{"formula": "amorphous SiO2/HfO2 with an oxide layer of 50% Ra and 50% Yb", "xc": "ML-DFT-r2SCAN", "remark": "a learned potential made the glass; this method failed a lab check; the HfO2 is largely crystalline", "V_th shift [V]": -0.77}
{"formula": "amorphous SiO₂/HfO₂ with a mixed-oxide dipole layer (50% Gd, 50% U)", "xc": "ML-DFT-r2SCAN", "remark": "a learned potential made the glass; this method failed a lab check; the HfO2 is largely crystalline", "V_th shift [V]": -0.23}
{"formula": "amorphous SiO₂/HfO₂ with a mixed-oxide dipole layer (75% Ga, 25% Ce)", "xc": "ML-DFT-r2SCAN", "remark": "a learned potential made the glass; this method failed a lab check; the HfO2 is largely crystalline", "V_th shift [V]": -0.11}
{"formula": "amorphous SiO₂/HfO₂ with a mixed-oxide dipole layer (75% Ga, 25% Y)", "xc": "ML-DFT-r2SCAN", "remark": "a learned potential made the glass; this method failed a lab check; the HfO2 is largely crystalline", "V_th shift [V]": -0.03}
{"formula": "amorphous SiO2/HfO2 with an oxide layer of 75% Pb and 25% Al", "xc": "ML-DFT-r2SCAN", "remark": "a learned potential made the glass; this method failed a lab check; the HfO2 is largely crystalline", "V_th shift [V]": -0.75}
{"formula": "amorphous SiO₂/HfO₂ with a mixed-oxide dipole layer (50% Eu, 50% W)", "xc": "ML-DFT-r2SCAN", "remark": "a learned potential made the glass; this method failed a lab check; the HfO2 is largely crystalline", "V_th shift [V]": -0.29}
{"formula": "amorphous SiO₂/HfO₂ with a mixed-oxide dipole layer (75% Nd, 25% La)", "xc": "ML-DFT-r2SCAN", "remark": "a learned potential made the glass; this method failed a lab check; the HfO2 is largely crystalline", "V_th shift [V]": -0.60}
{"formula": "amorphous SiO₂/HfO₂ with a mixed-oxide dipole layer (50% Sr, 50% Ta)", "xc": "ML-DFT-r2SCAN", "remark": "a learned potential made the glass; this method failed a lab check; the HfO2 is largely crystalline", "V_th shift [V]": -0.64}
{"formula": "amorphous SiO₂/HfO₂ with a mixed-oxide dipole layer (50% B, 50% Li)", "xc": "ML-DFT-r2SCAN", "remark": "a learned potential made the glass; this method failed a lab check; the HfO2 is largely crystalline", "V_th shift [V]": -0.71}
{"formula": "amorphous SiO₂/HfO₂ with a mixed-oxide dipole layer (75% Dy, 25% Gd)", "xc": "ML-DFT-r2SCAN", "remark": "a learned potential made the glass; this method failed a lab check; the HfO2 is largely crystalline", "V_th shift [V]": -0.40}
{"formula": "amorphous SiO₂/HfO₂ with a mixed-oxide dipole layer (75% Eu, 25% Rb)", "xc": "ML-DFT-r2SCAN", "remark": "a learned potential made the glass; this method failed a lab check; the HfO2 is largely crystalline", "V_th shift [V]": -0.85}
{"formula": "amorphous SiO2/HfO2 with an oxide layer of 50% Al and 50% Tc", "xc": "ML-DFT-r2SCAN", "remark": "a learned potential made the glass; this method failed a lab check; the HfO2 is largely crystalline", "V_th shift [V]": -0.04}
{"formula": "amorphous SiO₂/HfO₂ with a mixed-oxide dipole layer (75% Ho, 25% V)", "xc": "ML-DFT-r2SCAN", "remark": "a learned potential made the glass; this method failed a lab check; the HfO2 is largely crystalline", "V_th shift [V]": -0.26}
{"formula": "amorphous SiO₂/HfO₂ with a mixed-oxide dipole layer (75% Nd, 25% In)", "xc": "ML-DFT-r2SCAN", "remark": "a learned potential made the glass; this method failed a lab check; the HfO2 is largely crystalline", "V_th shift [V]": -0.49}
{"formula": "amorphous SiO₂/HfO₂ with a mixed-oxide dipole layer (75% Bi, 25% In)", "xc": "ML-DFT-r2SCAN", "remark": "a learned potential made the glass; this method failed a lab check; the HfO2 is largely crystalline", "V_th shift [V]": -0.59}
{"formula": "amorphous SiO₂/HfO₂ with a mixed-oxide dipole layer (75% Dy, 25% Zr)", "xc": "ML-DFT-r2SCAN", "remark": "a learned potential made the glass; this method failed a lab check; the HfO2 is largely crystalline", "V_th shift [V]": -0.31}
{"formula": "amorphous SiO₂/HfO₂ with a mixed-oxide dipole layer (75% Te, 25% B)", "xc": "ML-DFT-r2SCAN", "remark": "a learned potential made the glass; this method failed a lab check; the HfO2 is largely crystalline", "V_th shift [V]": -0.86}
{"formula": "amorphous SiO₂/HfO₂ with a mixed-oxide dipole layer (75% Y, 25% Ra)", "xc": "ML-DFT-r2SCAN", "remark": "a learned potential made the glass; this method failed a lab check; the HfO2 is largely crystalline", "V_th shift [V]": -0.64}
{"formula": "amorphous SiO₂/HfO₂ with a mixed-oxide dipole layer (50% Lu, 50% Ti)", "xc": "ML-DFT-r2SCAN", "remark": "a learned potential made the glass; this method failed a lab check; the HfO2 is largely crystalline", "V_th shift [V]": -0.09}
{"formula": "amorphous SiO₂/HfO₂ interface with 10.9×10¹⁴ tin atoms per cm² added as an oxide layer", "xc": "ML-DFT-r2SCAN", "remark": "a learned potential made the glass; this method failed a lab check; the HfO2 is largely crystalline", "V_th shift [V]": -0.02}
{"formula": "amorphous SiO2/HfO2 with an oxide layer of 75% Gd and 25% Mg", "xc": "ML-DFT-r2SCAN", "remark": "a learned potential made the glass; this method failed a lab check; the HfO2 is largely crystalline", "V_th shift [V]": -0.44}
{"formula": "amorphous SiO2/HfO2 with an oxide layer of 75% Ti and 25% Tl", "xc": "ML-DFT-r2SCAN", "remark": "a learned potential made the glass; this method failed a lab check; the HfO2 is largely crystalline", "V_th shift [V]": -0.35}
{"formula": "amorphous SiO₂/HfO₂ with a mixed-oxide dipole layer (50% Lu, 50% Zr)", "xc": "ML-DFT-r2SCAN", "remark": "a learned potential made the glass; this method failed a lab check; the HfO2 is largely crystalline", "V_th shift [V]": -0.14}
{"formula": "amorphous SiO₂/HfO₂ with a mixed-oxide dipole layer (75% Yb, 25% Ra)", "xc": "ML-DFT-r2SCAN", "remark": "a learned potential made the glass; this method failed a lab check; the HfO2 is largely crystalline", "V_th shift [V]": -0.57}